Values estimated by a neural network for known or invented materials (not first-principles results):

Q: What does ML-r²SCAN give for InNb<sub>5</sub> (#65)?
A: The mean sound speed is 2.79 km/s.